- Ni6AgAl [P4/mmm]: ML-r²SCAN phonon-limited resistivity at 300 K 7 μΩ cm
- R-3m Ti5Al2C3(0001) on F-43m ZnS(110): ML-r2SCAN+rVV10 with HSE06 band edges (remark: this method failed a lab check) electron barrier 0.7 eV